These calculated values have been blurred a little, so none is exact.

In the approximate r2SCAN+rVV10 with HSE06 band edges description of a monoclinic GdTaO4(001)/cubic AlAs(110) stack (remark: 4f levels left out), the valence offset (film less substrate) is -4.00 eV.
The approximate r2SCAN+rVV10 with HSE06 band edges result for the valence offset (film less substrate) of a tetragonal AlGaAs2(001) [zincblende (100)]/tetragonal MgF2(100) stack is 6.5 eV.
Here the valence offset (film less substrate) for a tetragonal HfO2(100)/cubic Bi12SiO20(110) stack is given by approximate r2SCAN+rVV10 with HSE06 band edges as about -1.06 eV.
This section concerns F-43m VFeSb(110) on Pm-3m ScF3(110), whose valence offset (film less substrate) in approximate r2SCAN+rVV10 with HSE06 band edges is 6.4 eV.
We report the approximate r2SCAN+rVV10 with HSE06 band edges valence offset (film less substrate) for an orthorhombic Si2N2O(100)/orthorhombic LaFeO3(110) stack as -0.7 eV.
Question: For a cubic AlP(100)/hexagonal ZnO(11-20) stack, what is the valence offset (film less substrate) in approximate r2SCAN+rVV10 with HSE06 band edges? Answer: about 1.53 eV.
Checked the approximate r2SCAN+rVV10 with HSE06 band edges valence offset (film less substrate) for P4/nmm NdOBr(001) on F-43m AlSb(100) (remark: 4f levels left out) and got -3.1 eV.
Turning to P21/m HfS3(001) on P63/mmc Mg3BN3(10-10), the approximate r2SCAN+rVV10 with HSE06 band edges valence offset (film less substrate) amounts to about -1.44 eV.
Note that the approximate r2SCAN+rVV10 with HSE06 band edges valence offset (film less substrate) for R-3m BaTiF6(01-12) on I-42d AgAlTe2(110) is -6.20 eV.
The predicted valence offset (film less substrate) for a hexagonal MoS2(0001)/cubic BaF2(111) stack, using approximate r2SCAN+rVV10 with HSE06 band edges, is 2.9 eV.
Approximate r2SCAN+rVV10 with HSE06 band edges valence offset (film less substrate) for a trigonal HfS2(0001)/orthorhombic AlInN2(010) [wurtzite (10-10)] stack: -0.20 eV.
